Within ML-r2SCAN, Sc2Pt2Ga3Al in Cm is found to have a plasma frequency of 4.1 eV.
La6Ti6Al3Sb9N5 in P1, no. 1 was studied in ML-r2SCAN, where its plasma energy in r2SCAN equals 1.5 eV.
Mg2Zr2TiMn6Ag3 in P1, no. 1 was studied in ML-r2SCAN, where its plasma frequency equals 2.0 eV.
Within ML-r2SCAN, CrFeAg2 in I4/mmm is found to have a plasma frequency of 4.5 eV.
La2Cu5Al12 in R-3m was studied in ML-r2SCAN, where its plasma frequency equals 3.8 eV.
Within ML-r2SCAN, LuAgMg in P-62m, no. 189 is found to have a plasma frequency of 4.4 eV.
Within ML-r²SCAN+rVV10, from the Fermi surface, HfRuPtAl in I-4m2, no. 119 is found to have a mean plasma frequency of 5.0 eV.
YHf10ScAu12 in P63mc, no. 186 was studied in ML-r2SCAN, where its plasma frequency equals 2.4 eV.
Within ML-r2SCAN, Ca3Ho3Mg2Cu6Ni in Pmmm, no. 47 is found to have a plasma frequency of 3.8 eV.
Within ML-r2SCAN, BaNi3GeGa in Pmc21 is found to have a plasma frequency of 3.1 eV.
Ca3CuSn3Ge2 in P-62m, no. 189 was studied in ML-r2SCAN, where its plasma frequency equals 4.4 eV.
Ba3AgCo in P-1, no. 2 was studied in ML-r2SCAN, where its plasma frequency equals 1.4 eV.
Ti4Zn3Ga in Pmmm, no. 47 was studied in ML-r2SCAN, where its plasma frequency equals 4.1 eV.
IrPt7 in Fm-3m, no. 225 was studied in ML-r2SCAN, where its plasma frequency equals 7.0 eV.
Within ML-r2SCAN, In14GaAu in P4/mmm, no. 123 is found to have a plasma frequency of 8.2 eV.
NaGd2Se3 in C2/m, no. 12 was studied in ML-r2SCAN, where its plasma frequency equals 2.6 eV.